# Properties predicted by machine learning for materials that may not exist

[ML-r2SCAN] FeMnCu6 (Fm-3m, No. 225): bulk modulus K = 147 GPa
[ML-r²SCAN+rVV10] LaBiSnS5 (Pnnm, No. 58): bulk modulus K = 63 GPa
[ML-r2SCAN] V3Mn (Pm-3n, No. 223): bulk modulus K = 149 GPa
[ML-r2SCAN] C16H11N3(001) surface (P-1, No. 2): adsorption energy of OOH calculated with the r²SCAN functional = 4.4 eV
[ML-HSE06] Cs4Nb2(O2)F10 (C2/m, No. 12): estimated electronic band gap = 6.5 eV
[ML-r²SCAN+rVV10] GdScO3 (110) [Pnma] covered by NaMgF3 (010) [Pnma], coincidence cell 2 (remark: this method failed a lab check): W_sep = 1.7 J/m2
[ML-r²SCAN+rVV10] La4SbTe2Se (P2/m): bulk modulus K = 62 GPa
[ML-r2SCAN] Pt3Sb2P (Cmc2_1, No. 36): bulk modulus K = 145 GPa
[ML-r2SCAN] amorphous gallium-silicon (43 at.% Ga and 57 at.% Si) (remark: a learned potential made the glass): formation energy E_f = 0.2 eV per atom
[ML-r²SCAN+rVV10] Mg3ZnTeSe3 (P3m1): average electron effective mass = 0.20 m0
[ML-PBEsol] Ta2GeTe2 (R-3m), (0001) surface: WF = 4.7 eV
[ML-r2SCAN] Ba6Rh2Pd (P-31m, No. 162): bulk modulus K = 18 GPa